Output of a DFT surrogate for known or invented materials (not simulated directly)

Q: What does ML-r²SCAN give for a largely disordered SrZr electrode on a-ZrO2 (remark: a learned potential made the glass)?
A: The rigid work of separation is 3.89 J/m2.

Q: What does ML-r²SCAN give for Y2NiCu3Al4 (P-4m2)?
A: The plasma frequency ωp is 5.28 eV.

Q: What does ML-HSE give for Co4Pt5 (C2/m)?
A: The estimated bandgap energy is 0.00 eV.

Q: What does ML-r2SCAN+rVV10 give for the (001) surface of RbCdBr3 (Pnma)?
A: The surface energy is 0.27 J/m2.

Q: What does ML-HSE give for the (112) ordered Mg0.2Zn0.8Te surface (Imma) (from the bulk band edges)?
A: The ionisation energy is 5.55 eV.

Task: estimate the ML-r2SCAN+rVV10 result for tetragonal Mn2Au(110) on top of cubic SrS(100) (remark: this method failed a lab check).
Answer: work of separation 0.85 J/m2

Task: estimate the ML-r²SCAN result for one strontium and one zinc atom with their lattice sites swapped in Sr15ZnS16 (P4/mmm) (charge: 0).
Answer: site-exchange energy for two neighboring atoms 0.24 eV

Task: estimate the ML-r2SCAN+rVV10 result for rhombohedral CuAlO2(01-12) on top of cubic CrN(100) (remark: this method failed a lab check).
Answer: work of separation 2.19 J/m2

Q: What does ML-r2SCAN with hybrid band edges give for amorphous Y0.7Nb0.3O1.8 on GaN (remark: a learned potential made the glass; this method failed a lab check)?
A: The conduction band offset (Y0.7Nb0.3O1.8 relative to GaN) is 1.21 eV.

Task: estimate the ML-r2SCAN+rVV10 result for monolayer HfSe2 on Ti(0001).
Answer: unrelaxed W_sep 2.32 J/m2

Task: estimate the ML-HSE result for the (10-10) AlGeO3 surface (P-31m) (from the bulk band edges).
Answer: ionisation energy 7.54 eV

Task: estimate the ML-r2SCAN+rVV10 result for NiMo6Te8 (P1).
Answer: bulk modulus 48.9 GPa